compound	functional	unrelaxed work of separation [J/m²]
1L-GaTe/NiSi2 (110)	ML-r²SCAN+rVV10	0.3
1L-WSe2/Td-MoTe2	ML-r²SCAN+rVV10	0.3